# Output of a DFT surrogate for possibly hypothetical materials

[ML-r2SCAN with HSE06's shift] amorphous Ti0.64Zn0.15Ba0.12Ta0.09O1.78 (remark: a learned potential made the glass; this method failed a lab check): estimated optical band gap E_g from the Tauc plot = 4.19 eV
[ML-r2SCAN with HSE06's shift] amorphous Hf0.55Si0.27Sr0.18O1.82 (remark: a learned potential made the glass; this method failed a lab check): estimated optical band gap E_g from the Tauc plot = 5.79 eV
[ML-r2SCAN with HSE06's shift] amorphous Ta77N23 oxide (remark: a learned potential made the glass; this method failed a lab check): estimated optical band gap E_g from the Tauc plot = 4.27 eV
[ML-r2SCAN with HSE06's shift] amorphous Al0.48Si0.3Ti0.22O1.76 (remark: a learned potential made the glass; this method failed a lab check): estimated optical band gap E_g from the Tauc plot = 4.45 eV
[ML-r2SCAN with HSE06's shift] amorphous Zr83Ta17 oxide (remark: a learned potential made the glass; this method failed a lab check): estimated optical band gap E_g from the Tauc plot = 4.91 eV
[ML-r2SCAN with HSE06's shift] amorphous Al43Mo39P18 oxide (remark: a learned potential made the glass; this method failed a lab check): estimated optical band gap E_g from the Tauc plot = 4.27 eV
[ML-r2SCAN with HSE06's shift] amorphous Ni72Zr23Si5 oxide (remark: a learned potential made the glass; this method failed a lab check): estimated optical band gap E_g from the Tauc plot = 4.44 eV
[ML-r2SCAN with HSE06's shift] amorphous In0.4Zr0.32Ga0.28O1.66 (remark: a learned potential made the glass; this method failed a lab check): estimated optical band gap E_g from the Tauc plot = 3.53 eV
[ML-r2SCAN with HSE06's shift] amorphous Hf64Ni21Si15 oxynitride with 50% N (remark: a learned potential made the glass; this method failed a lab check): estimated optical band gap E_g from the Tauc plot = 3.28 eV
[ML-r2SCAN with HSE06's shift] amorphous Al0.5Ta0.42Si0.08O1.96 (remark: a learned potential made the glass; this method failed a lab check): estimated optical band gap E_g from the Tauc plot = 4.95 eV
[ML-r2SCAN with HSE06's shift] amorphous Ta0.53Ti0.4B0.07O2.23 (remark: a learned potential made the glass; this method failed a lab check): estimated optical band gap E_g from the Tauc plot = 4.29 eV
[ML-r2SCAN with HSE06's shift] amorphous Ti12Ga10Te78 (remark: a learned potential made the glass; this method failed a lab check): estimated optical band gap E_g from the Tauc plot = 0.75 eV
[ML-r2SCAN with HSE06's shift] amorphous Ta0.41Zr0.36Y0.23O2.09 (remark: a learned potential made the glass; this method failed a lab check): estimated optical band gap E_g from the Tauc plot = 4.90 eV
[ML-r2SCAN with HSE06's shift] amorphous Hf49Al28Si17La6 oxynitride with 42% N (remark: a learned potential made the glass; this method failed a lab check): estimated optical band gap E_g from the Tauc plot = 3.87 eV
[ML-r2SCAN with HSE06's shift] amorphous Al0.66Li0.17P0.12Mg0.05O1.42 (remark: a learned potential made the glass; this method failed a lab check): estimated optical band gap E_g from the Tauc plot = 5.89 eV
[ML-r2SCAN with HSE06's shift] amorphous Te0.82Zr0.18 (remark: a learned potential made the glass; this method failed a lab check): estimated optical band gap E_g from the Tauc plot = 0.78 eV